Properties predicted by machine learning for possibly hypothetical materials (not first-principles results):

[ML-r2SCAN] YBiTiO5 (space group Pbam), at 300 K: heat capacity weighted anharmonic linewidth percent of frequency = 3.88
[ML-r2SCAN] La3Pt2O8F (space group C2/c), at 300 K: heat capacity weighted anharmonic linewidth percent of frequency = 1.94
[ML-r2SCAN] barium aluminum pentafluoride (BaAlF₅) (space group C2/c, #15), for T = 300 K: heat capacity weighted anharmonic linewidth percent of frequency = 5.40
[ML-r2SCAN] Na2CO3 (space group Cmc21), at 300 K: heat capacity weighted anharmonic linewidth percent of frequency = 5.27